amorphous SiBO<sub>x</sub>N<sub>y</sub> (Si:B = 60:40, O:N = 57:43)
functional: ML-r²SCAN+rVV10
remark: a learned potential made the glass
formation energy: -1.93 eV/atom

amorphous Ge<sub>0.23</sub>Si<sub>0.22</sub>Se<sub>0.46</sub>S<sub>0.09</sub>
functional: ML-r²SCAN+rVV10
remark: a learned potential made the glass
formation energy: -0.26 eV/atom

amorphous ZrHfO<sub>x</sub>N<sub>y</sub> (Zr:Hf = 81:19, O:N = 60:40)
functional: ML-r²SCAN+rVV10
remark: a learned potential made the glass
formation energy: -2.83 eV/atom

amorphous Ti52Nb41Co7 oxide
functional: ML-r²SCAN+rVV10
remark: a learned potential made the glass
formation energy: -3.02 eV/atom